Crystal; Space group; Theory; Result
Rb3CeF7; Cm; ML-r²SCAN; hole effective mass 21.6 m0
Al₂Ba₃Gd₆Rb₆Se₁₈; P4̄m2, #115; ML-HSE06 with spin-orbit coupling where it matters, averaged at 300 K, over all directions; avg. mh* at the HSE06 level 1.14 m0